Output of a DFT surrogate

Calculations on orthorhombic Y3AlSe6 in Cmc21 with ML-r2SCAN+rVV10 yield a bulk modulus B of 60 GPa.
With ML-r2SCAN+rVV10 with HSE06 band edges, we obtain for tetragonal MoO2(001)/tetragonal BaTe3(100) (remark: this method failed a lab check) a Schottky barrier Φ_n of 0.6 eV.
Calculations on a-ZrO2 covered by BaZr with ML-r2SCAN (remark: a learned potential made the glass; this method failed a lab check) yield an effective work function of 3.6 eV.
With ML-HSE06 + spin-orbit coupling, we obtain for the interface of Al0.3125In0.6875P with Al0.0625Ga0.9375As0.75P0.25 grown on ZnSe(001) (remark: this method failed a lab check) a VBO (In0.6875Al0.3125P relative to Al0.0625Ga0.9375As0.75P0.25) of -0.4 eV.
Calculations on hexagonal Zn3Si6Pd2Br4O25 in P6/mmm with ML-r2SCAN yield a static dielectric constant κ of 8.
With ML-r2SCAN, we obtain for trigonal Nb4ZnNi3Ag6Sn in P312 a Drude plasma frequency of 3.0 eV.
With ML-HSE06 on a learned potential's paths, we obtain for interstitial Ba diffusion in hexagonal Ba5(AsO4)3F in P63/m (ion charge: 2, path: the easiest) an activation barrier for hopping of 0.8 eV.
Calculations on orthorhombic Ba4AgBi8 in Pmm2 with ML-r2SCAN+rVV10 yield a Drude plasma frequency of 3.6 eV.
With ML-r2SCAN with HSE06's shift, we obtain for As18Mg45S21Se16 glass (remark: a learned potential made the glass; this method failed a lab check) an estimated optical gap E_opt from Tauc extrapolation of 2.6 eV.
With ML-r2SCAN, we obtain for rhombohedral Ti2Pd2Sn in R-3m a Drude plasma frequency of 2.8 eV.
With ML-r2SCAN with hybrid band edges, we obtain for the a-Si0.6Al0.4N1.2–monolayer MoS2 interface (remark: a learned potential made the glass; this method failed a lab check) an electron injection barrier of 1.6 eV.
Calculations on trigonal strontium orthogermanate(02-21) in P-3m1 with ML-r2SCAN yield an E_surf of 0.9 J/m^2.